Estimates, from a fitted model

# ML-estimated band gap energy [eV]
RbIn₂AgSe₄ 1.5
Ni₀.₂₅Zn₀.₇₅F₂ 6.5
TlIn₀.₇₅Ga₀.₂₅Te₂ 0.9
Cu₂HgSn₀.₉₅Si₀.₀₅Se₄ 0.61
MnS₁.₉₅Se₀.₀₅ 2.0
NaC₇.₂N₀.₈ 1.8
Na₃InO₂.₄Sb₀.₆ 1.7
K3Ga3Ge7O20 4.9
AgAlMg₂S₄ 3.5
La₃TeH₃O₆ 3.1
MoS1.05O0.95 1.8
RbPb2Cl5 4.4
TlIn₀.₉₅Ga₀.₀₅Se₂ 1.4
Er₂TiO₅ 3.9
CrCl₂.₆Br₀.₄ 2.1
K₂Na₄CuSi₃O₁₀ 3.1
BaLi₂SnS₃.₄Te₀.₆ 2.5
PFe(YO₃)₂ 2.3
TeRhAuO6 1.5
Cs₂Ca₀.₀₁Cd₀.₉₉Ge₃S₈ 3.1
Ba₄PSbO 1.0
Sc₀.₄In₀.₆ZnRhO₄ 2.3
KMgAsO₄ 5.5
Nd₀.₂La₁.₈VCoO₆ 0.42
Li₁.₉₈Na₀.₀₂CdSiS₄ 3.7
NaGaSnS₄ 2.8
PrTmSe₃ 1.6
BiAsTeSe₂ [R3̄m] 0.35
Zn2.9Cd0.1S2 2.1
Nd(AlS₂)₃ 2.8
ordered K₀.₅Na₀.₅NbSe₅ 1.5
C₃GeP₅S₁₉ 2.8